Estimated by a model fitted to DFT

La(0001) [P6_3/mmc] covered by Ho(0001) [P6_3/mmc]; ML-estimated r2SCAN+rVV10; ideal work of separation 2.1 J m-2
LaSn3(100) [Pm-3m] covered by Pd3Sn(110) [Pm-3m]; ML-estimated r2SCAN+rVV10; ideal work of separation 2.9 J m-2
MoSe2(0001) [P6_3/mmc] covered by NbSb2(10-1) [C2/m]; ML-estimated r2SCAN+rVV10 (remark: this method failed a lab check: work of separation); ideal work of separation 0.3 J m-2
Fm-3m Cu(111) on I41/amd Mo2N(001); ML-estimated r2SCAN+rVV10; ideal work of separation 3 J m-2